Within ML-r2SCAN meta-GGA, ScPd3Au4 (space group Immm) is found to have a smallest intraband plasma frequency of 3.92 eV.
Within ML-r2SCAN meta-GGA, CaMg2Cu2 (space group C2/m) is found to have a smallest intraband plasma frequency of 4.99 eV.
La3Al2Zn2Si2 (space group C2/m) was studied in ML-r2SCAN meta-GGA, where its smallest intraband plasma frequency equals 2.34 eV.
Within ML-r²SCAN+rVV10, Ba19La9N9 (space group C2/m) is found to have a smallest intraband plasma frequency of 0.62 eV.
Ca3LaAl4Ge12As8Au4 (space group Cm) was studied in ML-r2SCAN meta-GGA, where its smallest intraband plasma frequency equals 0.75 eV.
Within ML-r2SCAN meta-GGA, NiMo2Sc2 (space group P4/mbm) is found to have a smallest intraband plasma frequency of 2.64 eV.
Within ML-r2SCAN meta-GGA, Sr9Ga7Ni2Pt (space group P3121) is found to have a smallest intraband plasma frequency of 1.54 eV.
Within ML-r²SCAN+rVV10, ThScBi (space group I4/mmm) is found to have a smallest intraband plasma frequency of 2.07 eV.
Ce2Au4NP3 (space group Amm2) was studied in ML-r2SCAN meta-GGA, where its smallest intraband plasma frequency equals 1.06 eV.
Sr2HfNi4Ge3 (space group P-4m2) was studied in ML-r2SCAN meta-GGA, where its smallest intraband plasma frequency equals 1.70 eV.
Within ML-r2SCAN meta-GGA, Pt6ScB3 (space group P4mm) is found to have a smallest intraband plasma frequency of 4.06 eV.
Within ML-r²SCAN+rVV10, Ag4Mn3Te8 (space group R-3m) is found to have a smallest intraband plasma frequency of 3.13 eV.